Estimates, from a fitted model

For each compound: ML-estimated bandgap [eV]; ML-estimated thermal conductivity κ [W/(m K)]; ML-estimated bulk modulus B [GPa]; ML-estimated θ_D [K]
Sr$_{2}$Ni$_{0.37}$Zn$_{0.63}$TeO$_{6}$ | 3.9 1.89 134 389
Rb$_{3}$Tl$_{5}$Cu$_{2}$S$_{10}$ | 1.5 0.54 24.4 166
LiNb$_{0.94}$V$_{0.06}$O$_{3}$ | 3.6 3.57 119 533
Sr$_{5}$Pt$_{2}$O$_{9}$ | 1.9 2.38 119 372
Na3SrMnN3 | 0.9 2.96 55 382
Rb3Sm3Zn2Sn3S14 | 2.6 0.90 30.0 227
RbCuBSe$_{3}$ | 1.8 0.99 23.2 176
K$_{2}$NaYCl$_{6}$ | 6.6 1.18 19.4 226
La$_{2}$Ti$_{2}$IO$_{9}$ | 3.6 1.43 113 398
GeC$_{0.0455}$N$_{0.8645}$ | 2.3 15.5 106 472
NaNdSe$_{3}$ | 1.6 0.88 35.1 200
Ca$_{0.3}$Sr$_{0.7}$MnO$_{3}$ | 1.7 2.22 159 551
LaBSe$_{3}$ | 2.1 1.27 49.1 224
Li$_{0.125}$GeCu$_{0.375}$Pb$_{1.75}$S$_{4}$ | 1.7 0.59 37.1 206
Nd(AlS$_{2}$)$_{3}$ | 2.8 1.22 59 344
Fe₄MgCuO₈ | 1.7 6.0 165 531
Nb3I4Cl4 | 0.80 1.48 23.2 167
Na$_{0.425}$K$_{0.075}$GeSn$_{1.75}$S$_{4}$ | 2.0 0.80 26.0 218
KSc(TeO3)2 (space group Pnma) | 4.1 1.53 37.5 287
NaSn$_{2}$InSe$_{6}$ | 1.8 0.87 25.9 173
SrTmAgSe$_{3}$ (space group Cmcm) | 2.2 1.05 51 218
Ga$_{0.65}$Sb$_{1.35}$Se$_{0.3}$ | 0.65 2.42 39.7 227
KAg$_{5}$S$_{2.75}$Te$_{0.25}$ | 1.2 0.233 40.9 166
Sc$_{3}$CrO$_{6}$ | 3.5 6.4 196 668
Sr$_{4}$SbAsO | 1.4 1.11 47.9 257
CuTl0.41Al0.59S2 | 2.0 1.51 74 293
Si0.05Ge0.95 | 0.77 15.4 75 370
InTe$_{0.65}$Se$_{0.35}$ | 0.56 0.82 35.8 166
PtSeS | 0.9 15.4 49.6 225
LiGa0.92Al0.08Ge2O6 | 5.4 5.1 112 514
Cu$_{0.95}$Cr$_{0.05}$BiSeO (space group P4/nmm) | 0.78 0.90 83 240
LiAs$_{0.08}$Bi$_{0.92}$S$_{2}$ | 0.80 0.85 38.9 227